Estimated by a model fitted to DFT

With ML-estimated HSE06, we obtain for the F_O-F_i pair in HfZrO4 in Pc (an ordered alloy) a binding energy of the complex formed via F_O(-1) + F_i(-1) → F_O–F_i(-2) of 0.66 eV.

With ML-estimated HSE06, we obtain for one Ni atom in place of a host Ga atom as a nearest neighbour of a single Zn atom replacing Ga in beta-Ga2O3 a binding energy (positive if they attract) (Ni_Ga(0) + Zn_Ga(-1) → Ni_Ga–Zn_Ga(-1)) of 0.13 eV.